formula & space group & method & remark & result \\
\hline
ordered RbSe₀.₅S₀.₅(130) & #63 & ML-r2SCAN+rVV10 & - & ionization energy 3.5 eV \\
TaNb2Au & Cmmm & ML-DFT-PBEsol & - & phonon-limited resistivity at 300 K 20 μΩ cm \\
CsSrCr₂GaGeO₁₀ & #12 & ML-DFT-r2SCAN & - & hole mass 8 m_e \\
HfSiS/single-layer MoSSe (Se side down) & - & ML-r2SCAN+rVV10 with HSE06 band edges & this method failed a lab check & electron barrier 1.2 eV \\
FeCoB₄ & #26 & ML-DFT-r2SCAN & - & plasma frequency 2.2 eV \\
interface of Ge with Al₀.₆₈₇₅In₀.₃₁₂₅P, coherently strained to (110)-oriented InP & - & ML-HSE06 with spin–orbit coupling & this method failed a lab check & hole barrier from the first layer into the second 1.2 eV \\
Y₆Bi₃SbSe₂ & #12 & ML-r2SCAN+rVV10 & - & plasma frequency 3.7 eV \\
Ru (101̄0)/HfS₃ (001) junction, fit 2 & - & ML-r2SCAN+rVV10 & this method failed a lab check & work of separation 2.3 J/m² \\